These calculated values have been blurred a little, so none is exact

o-HfO2 in No. 29, pair made of a C-for-O substitution and an Y-for-Hf substitution / approximate HSE / E_bind ((C_O-Y_Hf)⁺¹ formed from C_O⁺² + Y_Hf⁻¹, positive if bound) 1.35 eV
α-GaN, pair made of a Ge-for-Ga substitution and a Si-for-Ga substitution / approximate HSE / E_bind (neutral pair from neutral constituents, positive if bound) -0.23 eV
4H-SiC in P63mc, P on C's site next to a vacancy of Si / approximate HSE (remark: P_C–v_Si(0) can rearrange into a lower defect; P_C–v_Si can rearrange into a lower defect; v_Si can rearrange into a lower defect) / E_bind (neutral pair from neutral constituents, positive if bound) 4.57 eV
diamond cubic Si, pair made of substitutional Al and the Si self-interstitial / approximate HSE (remark: Al_Si–Si_i(+2) has rearranged away from the named sites) / E_bind ((Al_Si-Si_i)⁺² formed from Al_Si⁻¹ + Si_i⁺² + h⁺, positive if bound) 1.92 eV
m-ZrO2, pair made of a Ta-for-Zr substitution and an Y-for-Zr substitution / approximate HSE / E_bind ((Ta_Zr-Y_Zr)⁰ formed from Ta_Zr⁺¹ + Y_Zr⁻¹, positive if bound) 0.35 eV